Machine-learning estimates, not calculations

According to surrogate r²SCAN+rVV10, PdSb2 (100) [Pa-3]/Pd3Sn (100) [Pm-3m] has a work of separation of 2.7 J/m².
According to surrogate r²SCAN+rVV10, PtSi (011) [Pnma]/Sr2B2O5 (101) [P21/c] (remark: this method failed a lab check: work of separation) has a work of separation of 1.2 J/m².
According to surrogate r²SCAN+rVV10, Sr (001)/B-terminated ReB2 (0001) (remark: this method has passed no lab check, and failed one on pairs that react) has a work of separation of 2.2 J/m².
According to surrogate r²SCAN+rVV10, HfMo2 (111) [Fd-3m]/Cu (100) [Fm-3m] has a work of separation of 4 J/m².
At the surrogate r²SCAN+rVV10 level, R-3m Pt2Te3(0001) on F-43m SiC(111)A (remark: this method failed a lab check: work of separation) shows a work of separation of 0.9 J/m².
According to surrogate r²SCAN+rVV10, MoO2 (101) [P42/mnm]/Pt2B (0001) [P63/mmc] has a work of separation of 2.5 J/m².
According to surrogate r²SCAN+rVV10, Pt (100) [Fm-3m]/KInTe2 (211) [I4/mcm] (remark: this method failed a lab check: work of separation) has a work of separation of 2 J/m².
According to surrogate r²SCAN+rVV10, HfB2 (11-20) [P6/mmm]/YSi2 (10-10) [P6/mmm] has a work of separation of 2.9 J/m².
At the surrogate r²SCAN+rVV10 level, Zr (0001)/α-silicon nitride-type Si3N4 (10−10) (remark: this method failed its lab check) shows a work of separation of 3.6 J/m².
At the surrogate r²SCAN+rVV10 level, Ni3Si (100) [Pm-3m]/TaN (10-10) [P-6m2] shows a work of separation of 3.3 J/m².
According to surrogate r²SCAN+rVV10, Pm-3n Nb3Ge(100) on R-3m LiPb(01-12) has a work of separation of 2 J/m².
According to surrogate r²SCAN+rVV10, Ti2C (100) [Fd-3m]/Cs2P3 (111) [Fmmm] (remark: this method failed a lab check: work of separation) has a work of separation of 2 J/m².